Predictions of a model fitted to DFT for possibly hypothetical materials:

| crystal | space group | functional | result |
|---|---|---|---|
| YMgSb | F-43m | ML-DFT (r2SCAN) | mean linear thermal expansion at 300 K 14.6 ppm/K |
| Hf4Zr2Si3 | C2/c | ML-r²SCAN, quasi-harmonic to first order | mean linear thermal expansion at 300 K by r2SCAN 7.3 10⁻⁶/K |
| Ir3Pd14Se7 | P4/m | ML-r²SCAN+rVV10, quasi-harmonic to first order | mean linear thermal expansion at 300 K by r2SCAN 10.5 10⁻⁶/K |
| Y3Bi3OsC | P4/mmm | ML-DFT (r2SCAN) | mean linear thermal expansion at 300 K 11.6 ppm/K |
| BiHfSnO6 | P42nm | ML-r²SCAN, quasi-harmonic to first order | mean linear thermal expansion at 300 K by r2SCAN 5.0 10⁻⁶/K |
| Pb5Zr2Ti3O15 | Cm | ML-r²SCAN+rVV10, quasi-harmonic to first order | mean linear thermal expansion at 300 K by r2SCAN 6.7 10⁻⁶/K |
| Ti2Mn3Al6Au | P4/mmm | ML-DFT (r2SCAN) | mean linear thermal expansion at 300 K 12.6 ppm/K |
| HfOBr2 | Immm | ML-DFT (r2SCAN) | mean linear thermal expansion at 300 K 14.0 ppm/K |
| Fe3RhIr3 | P6_3/m | ML-r²SCAN, quasi-harmonic to first order | mean linear thermal expansion at 300 K by r2SCAN 8.6 10⁻⁶/K |
| Rb2Ca7Ta2Si3O19 | P2_1 | ML-r²SCAN, quasi-harmonic to first order | mean linear thermal expansion at 300 K by r2SCAN 11.1 10⁻⁶/K |
| Ca3Sc42Ge8 | I4/m | ML-DFT (r2SCAN) | mean linear thermal expansion at 300 K 11.0 ppm/K |
| Ba9As2Se6 | C2/m | ML-r²SCAN, quasi-harmonic to first order | mean linear thermal expansion at 300 K by r2SCAN 14.1 10⁻⁶/K |
| Ni3V2O8 | Pca2_1 | ML-r²SCAN+U | mean linear thermal expansion at 300 K 7.7 ppm/K |
| Eu3B2S6 | C2/c | ML-r²SCAN+rVV10 | mean linear thermal expansion at 300 K 13.9 ppm/K |
| Cs2Ba3Mo3Re2O20 | I4_1/a | ML-r²SCAN, quasi-harmonic to first order | mean linear thermal expansion at 300 K by r2SCAN 16.6 10⁻⁶/K |
| SrMn2P2 | P-3m1 | ML-r²SCAN, quasi-harmonic to first order | mean linear thermal expansion at 300 K by r2SCAN 11.8 10⁻⁶/K |